Estimates for ideal, clean interfaces

bcc niobium(111) on cubic niobium-germanium(111) by ML-r2SCAN+rVV10 -> work of separation 4.2 J/m²
tetragonal SrGa$_{4}$(112) on zinc-blende zinc telluride (100) by ML-r2SCAN+rVV10 (remark: this method failed a lab check: work of separation) -> work of separation 0.9 J/m²
monoclinic Co$_{2}$Al$_{9}$(001) on fcc thorium(111) by ML-r2SCAN+rVV10 -> work of separation 2.86 J/m²
tetragonal CoPt(001) on hexagonal niobium disilicide (10$\bar{1}$0) by ML-r2SCAN+rVV10 -> work of separation 4.58 J/m²
cubic lanthanum hexaboride (111) on palmierite-type strontium orthovanadate (0001) by ML-r2SCAN+rVV10 (remark: this method failed a lab check: work of separation) -> work of separation 0.9 J/m²
trigonal calcium iodide (0001) on orthorhombic tin sesquisulfide (001) by ML-r2SCAN+rVV10 -> work of separation 0.16 J/m²
P63/mmc Zr(0001) on P-3m1 BaMg2As2(0001) by ML-r2SCAN+rVV10 (remark: this method failed a lab check: work of separation) -> work of separation 1.59 J/m²
tetragonal CoPt(001) on stannite silver zinc tin sulfide (001) by ML-r2SCAN+rVV10 (remark: this method failed a lab check: work of separation) -> work of separation 2.75 J/m²
cubic magnesium sulfide (100) on orthorhombic La$_{3}$TaO$_{7}$(001) by ML-r2SCAN+rVV10 -> work of separation 1.22 J/m²
bcc tungsten(100) on monoclinic niobium ditelluride (20$\bar{1}$) by ML-r2SCAN+rVV10 -> work of separation 2.37 J/m²
cubic yttrium dihydride (110) on fcc gold(100) by ML-r2SCAN+rVV10 -> work of separation 2.23 J/m²
Cmcm LaRh(010) on F-43m BP(100) by ML-r2SCAN+rVV10 (remark: this method failed a lab check: work of separation) -> work of separation 2.74 J/m²
Ir(111) on N-ended TaN(11−21) (ε-TaN structure) by ML-r2SCAN+rVV10 (remark: this method has passed no lab check, and failed one on pairs that react) -> work of separation 3.25 J/m²
cubic Nb$_{3}$Pt(111) on fcc thorium(111) by ML-r2SCAN+rVV10 -> work of separation 3.52 J/m²
cubic dititanium carbide (100) on δ-UO$_{3}$(100) by ML-r2SCAN+rVV10 (remark: this method failed a lab check: work of separation) -> work of separation 4.76 J/m²
hexagonal thulium(0001) on orthorhombic BaPd(010) by ML-r2SCAN+rVV10 -> work of separation 1.45 J/m²